{"formula": "single-layer BiOBr supported on PtTe", "xc": "ML-r²SCAN+rVV10", "unrelaxed work of adhesion [J m⁻²]": 0.24}
{"formula": "Pmn21 Ag3AsS4(010) on P4/nmm LaOCl(001)", "xc": "ML-r²SCAN+rVV10 with HSE06 band edges", "valence band offset ΔE_v (positive if lower in the substrate) [eV]": 1.80}
{"formula": "amorphous Sc72Si28 oxynitride with 20% N", "xc": "ML-r²SCAN", "remark": "a learned potential made the glass", "energy of formation [eV per atom]": -3.00}
{"formula": "CuBi2O4", "sg": "P42/mnm", "case": "at 300 K", "xc": "ML-r²SCAN", "lattice thermal conductivity κ_l in the absence of isotopic disorder [W/(m·K)]": 4.5}
{"formula": "PtTe/AlN(0001)", "xc": "ML-r²SCAN with HSE06 band edges", "remark": "this method failed a lab check", "φ_Bn [eV]": 2.22}
{"formula": "Fe5Ga2Sn", "sg": "I4/mmm", "xc": "ML-r²SCAN", "predicted band gap E_g [eV]": 0.00}
{"formula": "VO2Ru3", "sg": "P4/mnc", "xc": "ML-r²SCAN", "predicted band gap E_g [eV]": 0.00}
{"formula": "ZrTiBe4", "sg": "F-43m", "xc": "ML-r²SCAN", "heat of formation [eV per atom]": -0.19}